Machine-learning estimates, not calculations

| formula | theory | remark | work of separation [J/m²] |
|---|---|---|---|
| cubic dysprosium dihydride (110) with a rhombohedral diyttrium carbide (10-14) overlayer | ML-predicted r2SCAN+rVV10 | - | 1.59 |
| monoclinic barium bismuthate (10-1) with a cubic HoRh (110) overlayer | ML-predicted r2SCAN+rVV10 | this method failed a lab check: work of separation | 3.62 |